crystal  space group  functional  Poisson's coefficient ν
Zr<sub>11</sub>BaO<sub>24</sub>  P1, #1  ML-r2SCAN+U  0.326
Mg<sub>3</sub>Zr<sub>6</sub>ScMnZn<sub>3</sub>  P-6m2, #187  ML-r2SCAN  0.296
Y<sub>3</sub>SnS<sub>2</sub>  P-3m1, #164  ML-r2SCAN  0.259
tetragonal PrIr2Ga2  P4/nmm  ML-r2SCAN  0.372
Ag<sub>6</sub>BaF<sub>12</sub>  R-3, #148  ML-r2SCAN+U  0.392
Zr<sub>11</sub>Zn<sub>2</sub>Ga<sub>2</sub>Ge<sub>5</sub>  Pm, #6  ML-r2SCAN  0.248
Ni<sub>2</sub>CrNbO<sub>6</sub>  P2<sub>1</sub>/c, #14  ML-r2SCAN+U  0.297
YMg2AlSi2Ge2Ru  P-1  ML-r2SCAN  0.243
Sc2ZrPd4P4  P4332  ML-r2SCAN  0.340
Y3AlPt2In2Sn  Amm2  ML-r2SCAN  0.288
TaTi5InNi2Se11  P1  ML-r2SCAN  0.250
LaRuIn  P-62m, #189  ML-r2SCAN  0.375